These calculated values have been blurred a little, so none is exact

With approximate HSE06, we obtain for N on the O site paired with Zr on the La site in hexagonal La2O3 (remark: the host may rearrange around N_O–Zr_La(+6); N_O–Zr_La(+6) may not be converged; the host may rearrange around N_O–Zr_La(+5); N_O–Zr_La(+5) may not be converged) a +6/+5 level, VBM-referenced of 1.44 eV.
With approximate HSE06, we obtain for Be at an interstitial site with the Mg-on-Ga substitution as its nearest neighbour in wurtzite GaN a defect-pair binding energy for Mg_Ga(-1) + Be_i(+2) → Mg_Ga–Be_i(+1) of 1.07 eV.
With approximate r2SCAN, we obtain for Ge_Au with a neighbouring V_Au in Au (Fm-3m) (fcc) a migration barrier (in all three dimensions) of 0.56 eV.
Calculations on a Si atom occupying a Hf site paired with a vacancy on the Hf site in polar orthorhombic HfO2 (Pca21) with approximate HSE06 (remark: the host may rearrange around Si_Hf–v_Hf(-2); Si_Hf–v_Hf(-4) may not be converged) yield a transition level above valence band (-2/-4) of 2.17 eV.
Calculations on one Ga atom in place of a host Al atom and one N atom in an interstitial position side by side in wurtzite AlN (P63mc) with approximate HSE06 yield an energy gain upon Ga_Al(0) + N_i(+3) → Ga_Al–N_i(+3) of 0.14 eV.
Calculations on a vacancy left by a missing O atom adjacent to Hf occupying one In site in bixbyite In2O3 with approximate HSE06 yield a reaction energy gain for Hf_In(+1) + v_O(+2) → Hf_In–v_O(+3) of -1.42 eV.
With approximate HSE06, we obtain for the 1NN complex of the Si-on-Y substitution with a single Zr atom replacing Y in C-type Y2O3 a (+3/+2) level measured from the valence band maximum of 0.23 eV.
Calculations on a vacancy of Si next to interstitial H in beta-Si3N4 (P63/m) with approximate HSE06 (remark: the host may rearrange around v_Si–H_i(0); v_Si can rearrange into a lower defect) yield a binding energy of the pair in charge state 0 of 2.48 eV.
Calculations on the interstitial B atom in charge state -1 in ZnTe (zinc-blende) with approximate HSE06 yield a migration barrier (in all three dimensions) of 1.77 eV.
With approximate HSE06, we obtain for the As_Ga-O_As complex in zinc-blende GaAs (remark: the host may rearrange around O_As(-1)) an energy gain upon As_Ga(0) + O_As(-1) → As_Ga–O_As(-1) of 1.45 eV.
With approximate HSE06, we obtain for Mg in place of one Hf atom paired with a H_i interstitial in Hf0.5Zr0.5O2 in hafnia's polar orthorhombic form, with Hf and Zr in alternate (001) planes (remark: the host may rearrange around Mg_Hf–H_i(+2); a lower state of Mg_Hf–H_i(+2) may be missing; the host may rearrange around Mg_Hf(+1); a lower state of Mg_Hf(+1) may be missing) a pair binding energy at total charge +2 of 0.53 eV.
With approximate HSE06, we obtain for the 1NN complex of the Ti-on-Hf substitution with a single Si vacancy in zircon-type HfSiO4 (remark: Ti_Hf–v_Si can rearrange into a lower defect; v_Si can rearrange into a lower defect) a fixed-charge binding energy (q = -3) of 1.45 eV.
With approximate HSE06, we obtain for Be on Si's site next to P on Si's site in 4H-SiC (P63mc) a binding energy (positive if they attract) (Fermi level at mid-gap) of 1 eV.
With approximate HSE06, we obtain for a nearest-neighbor pair of Sn at an In site and an Al atom occupying a Zn site in crystalline InGaZnO4, with Ga and Zn ordered in rows a binding energy in the neutral charge state of -0.17 eV.
With approximate HSE06, we obtain for substitutional N on the O sublattice next to a vacancy on the O site in alpha-quartz SiO2 (remark: N_O–v_O(0) has rearranged away from the named sites) a binding energy (positive if they attract) (N_O(0) + v_O(0) → N_O–v_O(0)) of 1.38 eV.
Calculations on Cl(i), q = +1 in ZrO2 (P21/c) (monoclinic) with approximate r2SCAN (remark: The r2SCAN search in 96 sites also met a path whose top is at only about 1.2 eV) yield a rate-limiting migration barrier (within the (1 0 0) plane) of 1.39 eV.
With approximate HSE06, we obtain for the As_C-Be_C complex in cubic diamond (C) a complex binding energy, As_C(+1) + Be_C(-2) → As_C–Be_C(-1) of 2.69 eV.
Calculations on the Al_Ge-Li_i complex in diamond-cubic Ge (Fd-3m) with approximate HSE06 yield a pair binding energy (Al_Ge(-1) + Li_i(+1) → Al_Ge–Li_i(0)) of 0.1 eV.
Calculations on a H atom at an interstitial site beside a V_Se vacancy in sphalerite ZnSe with approximate HSE06 yield a binding energy (positive if they attract) (v_Se(0) + H_i(+1) → v_Se–H_i(+1)) of 2.17 eV.
Calculations on the nearest-neighbour pair of a vacant Si site and one H atom in an interstitial position in silicon with approximate HSE06 yield a binding energy of the pair in charge state +1 of 1.81 eV.
Calculations on a missing aluminum atom paired with a missing oxygen atom in α-Al2O3 with approximate HSE06 (remark: the host may rearrange around v_Al–v_O(+2); v_Al can rearrange into a lower defect) yield a charge-conserving binding energy for v_Al(0) + v_O(+2) → v_Al–v_O(+2) of 1.96 eV.
With approximate r2SCAN, we obtain for Ni_i in charge state +1 in Cu2O (cuprite, unpaired electrons: 1) a migration barrier (in all three dimensions) of 0.17 eV.
Calculations on N at an O site paired with a P_Si substitution in ZrSiO4 (I41/amd) with approximate HSE06 (remark: the host may rearrange around N_O–P_Si(+3)) yield an energy of the +3/+2 transition below the conduction band bottom of 5.43 eV.
With approximate HSE06, we obtain for a nearest-neighbor pair of a H_i interstitial and a vacancy on the aluminum site in rhombohedral LaAlO3 (remark: at or just beyond a band edge in HSE06) a transition level below conduction band (-2/-4) of 0.03 eV.